Calculated results with some random noise added

1. m-zirconium dioxide, complex formed by a Sc atom occupying a Zr lattice site and an Y atom occupying a Zr lattice site (ScZr–YZr): approximate DFT-HSE06 (remark: the host may rearrange around Sc_Zr–Y_Zr(0)) pairing energy for neutral pair from neutral constituents (energy cost of separating the pair) 1.36 eV
2. alpha-quartz silica (P3₂21, no. 154), complex formed by a N atom occupying an O lattice site and a S atom occupying an O lattice site (NO–SO): approximate DFT-HSE06 (remark: the host may rearrange around N_O–S_O(+2)) trap level E_t − E_v (+2/+1) 0.59 eV